According to ML-r2SCAN+U, CaPt(PO4)2 (space group P-3) (at 300 K) has an anharmonic phonon linewidth as a percentage of phonon frequency (weighted by heat capacity) of 5.04.